crystal, symmetry, system, theory, remark, result
LaMoN3, No. 11, La self-interstitial (La_i), ML-r2SCAN with HSE06 band edges, further charges may be stable, (+/0) charge transition level above the VBM 2.0 eV
Li3P, No. 223, -, "ML-r2SCAN+rVV10, quasi-harmonic to first order", -, direction-averaged linear expansion coefficient αL(300 K) computed with the r2SCAN functional 32 ×10⁻⁶ K⁻¹
Ba2GaO3F, No. 129, "F on the O site (FO), in the growth environment that most promotes this defect", ML-r2SCAN with HSE06 band edges, further charges may be stable, formation energy for EF in the middle of the band gap 0.0 eV
ScNiPtSn, No. 216, -, ML-r²SCAN, -, formation energy -0.7 eV per atom
Zr, No. 194, hafnium dissolved at low concentration, ML-r²SCAN, -, solution energy relative to the elemental solute 0.1 eV
Ba0.5Ca0.5Zr0.5Hf0.5O3/BiGa0.5Lu0.5O3 heterojunction grown on SrTiO3(001), -, -, an ML model of a dielectric-dependent hybrid+SOC, this method failed a lab check, Ec(BiGa0.5Lu0.5O3) - Ec(Ba0.5Ca0.5Zr0.5Hf0.5O3) -0.9 eV
Ca2N on InAlAs2(001), -, -, ML-r2SCAN with HSE06 band edges, this method failed a lab check, Schottky barrier to the conduction band 0.3 eV
In0.25Al0.75As0.3125P0.6875/AlAsSb (37.5% Sb) heterojunction grown on InP(110), -, -, ML-HSE06+SOC, this method failed a lab check, Ec(AlAs0.625Sb0.375) - Ec(In0.25Al0.75As0.3125P0.6875) 0.3 eV